Formula	Theory	Remark	Result
In0.1875Ga0.8125Sb/In0.6875Ga0.3125As0.5Sb0.5, coherently strained to (001)-oriented In0.125Al0.875Sb	ML-HSE06+SOC	this method failed a lab check	valence band step from In0.6875Ga0.3125As0.5Sb0.5 to In0.1875Ga0.8125Sb 0.23 eV
CuInTe2 (001) on a Gd3BiO3 (100) substrate	ML-r2SCAN+rVV10 with HSE06 band edges	4f levels left out	valence band step from Gd3BiO3 to CuInTe2 -0.77 eV